Estimated by a model fitted to DFT

Calculations on the magnesium(10-11)/barium bromide (001) interface with surrogate r²SCAN+rVV10 (remark: this method failed a lab check: work of separation) yield a work of separation of 0.32 J/m².
Calculations on the monoclinic molybdenum dioxide (100)/barium nickelate (10-10) interface with surrogate r²SCAN+rVV10 (remark: this method failed a lab check: work of separation) yield a work of separation of 1.19 J/m².
Calculations on Au(111) on Sr-ended SrZrO3(101) (orthorhombic perovskite structure) with surrogate r²SCAN+rVV10 (remark: this method failed a lab check: a work of adhesion's change between two substrates) yield a work of separation of 0.85 J/m².
Calculations on K(110) on Mo2N(100) (anti-anatase structure) with surrogate r²SCAN+rVV10 (remark: this method has passed no lab check, and failed one on pairs that react) yield a work of separation of 0.92 J/m².